Compound; Space group; System; Theory; Formation enthalpy [eV]
SrY2; P63/mmc, hexagonal; neutral strontium vacancy (V_Sr), strontium chemical potential at its upper limit; ML-r²SCAN; 1.44
MgSc6Se14Si2; P3, trigonal; neutral scandium vacancy (V_Sc), scandium chemical potential at its upper limit; ML-r²SCAN+rVV10; 6.79
B7ClCuH6Mn2; P21/c, monoclinic; neutral manganese vacancy (V_Mn), manganese chemical potential at its upper limit; ML-r²SCAN+rVV10; 2.58
Ba8HfO24Ti7; I4mm, tetragonal; neutral titanium vacancy (V_Ti), titanium chemical potential at its upper limit; ML-r²SCAN; 13.68